crystal & method & remark & elastic modulus (E) [GPa] \\
\hline
amorphous Y2O3-doped SiO2 (11.7 mol% Y2O3) & ML-r²SCAN+rVV10 & a learned potential made the glass & 72 \\
amorphous CaO-BaO (39 mol% BaO, balance CaO) & ML-r²SCAN+rVV10 & a learned potential made the glass & 49.2 \\
Fe39Co37B13Si11 glass & ML-r2SCAN meta-GGA & a learned potential made the glass; the modulus is about 15% above a fully relaxed glass's & 171 \\
amorphous Zr70Zn30 oxide & ML-r²SCAN+rVV10 & a learned potential made the glass & 128 \\